compound & space group & system & method & remark & result \\
\hline
La$_{5}$As$_{2}$O$_{12}$ & C2/m, no. 12 & (100) surface & ML-r2SCAN meta-GGA & - & work function 2.6 eV \\
BL OsCl$_{3}$ & - & - & ML-r2SCAN+rVV10 & this method failed a lab check & work of separation 0.23 J/m² \\
ReO$_{3}$ deposited on Ge(110) & - & - & ML-r2SCAN meta-GGA & - & interface energy -0.8 J/m² \\
SmCuSi2Rh3Au4 & Cmmm & - & ML-r2SCAN meta-GGA & - & shear modulus 52 GPa \\
AcY2In3Br18 & C2 & - & ML-HSE06, on the structure from r2SCAN+rVV10 & - & electronic permittivity in HSE06 3.4 \\
C22H28K2O14 & P-1 & - & ML-HSE06 hybrid DFT & - & estimated band gap 4.3 eV \\
FeGa$_{2}$Sn & P4/mmm, no. 123 & (101) surface & ML-r2SCAN meta-GGA & - & work function 4.3 eV \\
P4/mmm MnPt(001) on F-43m GaSb(110) & - & - & ML-r2SCAN+rVV10 with HSE06 band edges & this method failed a lab check & electron barrier 0.4 eV \\